Calculated results with some random noise added

boron nitride (space group F-43m, no. 216), interstitial Cl (Cl<sub>i</sub>) diffusion, zinc-blende, q=+1 by approximate HSE06 => migration barrier (in all three dimensions) 2.81 eV